A fitted model's guesses for possibly hypothetical materials.

ML-DFT-r2SCAN run on BaLa2ThO12H12 (P-6) finished: E_form = -2.1 eV/atom